# Machine-learning estimates for possibly hypothetical materials (not calculations)

Formula	Functional	Remark	Young's modulus [GPa]
a-Ti<sub>24</sub>Ge<sub>6.7</sub>Si<sub>2.7</sub>O<sub>66.7</sub>	ML-r²SCAN+rVV10	a learned potential made the glass	98
amorphous TaCoB alloy (atomic ratio Ta:Co:B = 58:18:24)	ML-r²SCAN	a learned potential made the glass; the modulus is about 15% above a fully relaxed glass's	205
amorphous Co35Si34Li31 oxide	ML-r²SCAN+rVV10	a learned potential made the glass	74
a-In<sub>21.8</sub>Hf<sub>15.2</sub>O<sub>63</sub>	ML-r²SCAN+rVV10	a learned potential made the glass	120
amorphous AlIr alloy (atomic ratio Al:Ir = 83:17, mass density 2.364 g cm⁻³)	ML-r²SCAN+rVV10	a learned potential made the glass	130
amorphous In54Ga17Zn17Hf12 oxide	ML-r²SCAN+rVV10	a learned potential made the glass	111
a-In<sub>26.5</sub>Ba<sub>13.4</sub>Mg<sub>3.5</sub>O<sub>56.6</sub>	ML-r²SCAN+rVV10	a learned potential made the glass	69
a-SiCN:H (59 at.% Si, 10 at.% C, 20 at.% N and 11 at.% H, mass density 2.494 g cm⁻³)	ML-r²SCAN+rVV10	a learned potential made the glass	153
amorphous Al65Mg19Hf16 oxide	ML-r²SCAN+rVV10	a learned potential made the glass	147
a-Ca<sub>20.4</sub>Hf<sub>18.4</sub>Ta<sub>1.2</sub>O<sub>60.1</sub>	ML-r²SCAN+rVV10	a learned potential made the glass	100
amorphous CoBC alloy (atomic ratio Co:B:C = 88:8:4)	ML-r²SCAN	a learned potential made the glass; the modulus is about 15% above a fully relaxed glass's	161
a-Si<sub>24.8</sub>Mg<sub>6.9</sub>Al<sub>4.7</sub>O<sub>63.6</sub>	ML-r²SCAN+rVV10	a learned potential made the glass	79
a-Si<sub>24</sub>P<sub>6.3</sub>Mg<sub>3</sub>O<sub>66.7</sub>	ML-r²SCAN+rVV10	a learned potential made the glass	63
a-Sn<sub>16.9</sub>Ge<sub>8.5</sub>W<sub>6</sub>O<sub>68.7</sub>	ML-r²SCAN+rVV10	a learned potential made the glass	81
a-In<sub>28</sub>Mg<sub>6</sub>Si<sub>6</sub>O<sub>60</sub>	ML-r²SCAN+rVV10	a learned potential made the glass	104
a-Al<sub>29.7</sub>Si<sub>10.4</sub>O<sub>49.1</sub>N<sub>10.8</sub>	ML-r²SCAN+rVV10	a learned potential made the glass	155